Estimates, from a fitted model

Columns: ML-estimated static relative permittivity; ML-estimated enthalpy of formation ΔH_f [eV/atom]; ML-estimated heat conductivity [W/(m K)]
K3CdCoS2O10 = 7.1 -1.84 1.40
Zr2CuO5 = 19 -3.03 4.34
CsCu2B3O7 = 5.9 -2.07 3.48
Hg3GaN3 = 17 0.29 2.58
O3PbTi0.1Zr0.9 (space group P4mm) = 120 -2.68 1.67
KSi2BH2O7 (space group P2_1) = 5.1 -2.51 1.91
F = 2.8 -0.22 2.33
Cs2Ba4Zr4O13 = 28 -3.38 1.61